Rough figures, taken from calculations and perturbed at random

| Formula | Symmetry | Case | Functional | Remark | Result |
|---|---|---|---|---|---|
| TiO2 | - | Ti-site Si with an adjacent Ti vacancy with charge -4, anatase | approximate r2SCAN | - | migration energy (along [1 0 0]) 1.91 eV |
| YF3 | Pnma | Al(i) with charge +3, orthorhombic | approximate HSE06 | - | kinetic barrier to long-range diffusion (along [0 1 0]) 2.11 eV |
| AlAs | F-43m | mobile interstitial Be [+2], zinc-blende | approximate HSE06 | - | kinetic barrier to long-range diffusion (in all three dimensions) 0.95 eV |
| GaAs (gallium(III) arsenide) | No. 216 | vanadium diffusing interstitially, zinc-blende, doubly positive, unpaired electrons: 3 | approximate r2SCAN meta-GGA | - | migration barrier (in all three dimensions) 1.58 eV |
| GeO2 | - | +3 state of Co on interstitial sites, rutile | approximate r2SCAN | At the highest saddle the closed shell isn't the lowest electronic state; If the spin changes on the way, to 4 unpaired electrons, the barrier in r2SCAN in the smaller cell could be as low as 1.75 eV; If the spin changes on the way, to 2 unpaired electrons, the barrier in r2SCAN could be as low as 1.59 eV; If the spin changes on the way, to 2 unpaired electrons, the barrier in HSE06 could be as low as 1.46 eV | migration barrier (along [1 -1 0]) 2.68 eV |
| CaF2 | - | +2 state of mobile interstitial Cu, fluorite-type, unpaired electrons: 1 | approximate r2SCAN | - | migration barrier (in all three dimensions) 1.94 eV |
| MgO | - | S(i) with charge +2, rock-salt | approximate HSE06 | - | activation energy for migration (within the (1 1 1) plane) 0.58 eV |
| CdTe | F-43m | Be on interstitial sites with charge +2, zinc-blende | approximate HSE06 | - | long-range migration barrier (in all three dimensions) 0.85 eV |
| Sc2O3 | Ia-3 | +1 state of interstitial Fe atoms, bixbyite, unpaired electrons: 3 | approximate r2SCAN | - | migration barrier (in all three dimensions) 1.7 eV |
| rhombohedral YOF | - | Ga_Y–V_Y complex [-3] | approximate HSE06 | - | migration barrier (within the (0 0 1) plane) 2.69 eV |
| monoclinic HfO2 | - | Ar(i) [0] | approximate r2SCAN | - | rate-limiting migration barrier (within the (1 0 0) plane) 2.43 eV |
| NiSi | Pnma | vacancy-mediated Mg diffusion, orthorhombic, on Ni's site, paired with a vacancy of Ni | approximate r2SCAN | 2 of the search's elastic bands or relaxations gave no result, which could hide a lower path | migration barrier (along [0 1 0]) 3.1 eV |